At the ML-r²SCAN level, Ni₉TaY₂ in P4/mmm shows an incompressibility of 162 GPa. At the ML-r2SCAN with HSE06 band edges level, the SiGe(110)/TiPt₈ interface (remark: this method failed a lab check) shows a Schottky barrier height for electrons of 0.82 eV.